Machine-learning estimates, not calculations

## monoclinic Ga2O3, Ti replacing a Ga atom beside a Ta atom occupying a Ga site
ML-HSE06 results
energy gain upon Ta_Ga(+1) + Ti_Ga(+1) → Ta_Ga–Ti_Ga(+2): -0.11 eV

## monoclinic HfO2 (P21/c), W on Hf's site next to interstitial Cu
ML-estimated HSE06 results
binding energy associated with W_Hf(-1) + Cu_i(+1) → W_Hf–Cu_i(0): 0.87 eV

## wurtzite GaN, complex of an As_N substitution and substitutional Nb on the Ga sublattice
ML-predicted HSE06 results
pair binding energy at total charge +2: 0.25 eV

## wurtzite AlN, K at a site normally held by Al directly beside P on the Al sublattice
surrogate HSE06 results
binding energy of the +2 complex: 1.1 eV

## corundum (Al2O3), complex of a K_i interstitial and a N interstitial
ML-estimated HSE06 results
complex binding energy, K_i(+1) + N_i(+2) → K_i–N_i(+3): -0.45 eV

## 4H-SiC, Cd_Si substitutional defect as a nearest neighbour of substitutional Ge on the Si site
estimated HSE06 results
neutral-state association energy: -0.05 eV

## 2H-WSe2 (P63/mmc), H_i-Li_i pair
ML-HSE06 results
reaction energy gain for H_i(0) + Li_i(+1) + e⁻ → H_i–Li_i(0): 0.28 eV

## Hf0.5Zr0.5O2 in hafnia's polar orthorhombic form, with Hf and Zr in alternate (001) planes, substitutional S on the O site adjacent to a single Sr atom replacing Hf
ML-HSE06 results
E_B (neutral): 3.05 eV

## diamond cubic Si, nearest-neighbor pair of Mg replacing a Si atom and Au on the Si site
ML-HSE06 results
neutral binding energy: 2.08 eV

## C (Fd-3m), Sc on C's site next to interstitial C
ML-predicted HSE06 results
stabilization energy of the pair in Sc_C(+1) + C_i(+1) → Sc_C–C_i(+2): 4.96 eV

## α-quartz SiO2 (P3221), nearest-neighbour pair of Fe at a site normally held by Si and the Al_Si substitutional defect
ML-HSE06 results
binding energy (positive if they attract) (Fermi level at the valence band's top): 0.39 eV

## germanium, Zn at a site normally held by Ge next to K at an interstitial site
ML-estimated HSE06 results
neutral-state association energy: 1.46 eV

## InGaZnO4 (P2/m), first-neighbour pair formed by a single Zn atom replacing Ga and the O-on-Zn substitution, an ordered alloy
surrogate HSE06 results
stabilization energy of the pair in O_Zn(0) + Zn_Ga(-1) → O_Zn–Zn_Ga(-1): 0.31 eV